Ca2BiGaO6 (P21/c); ML-r²SCAN; bulk modulus: 153 GPa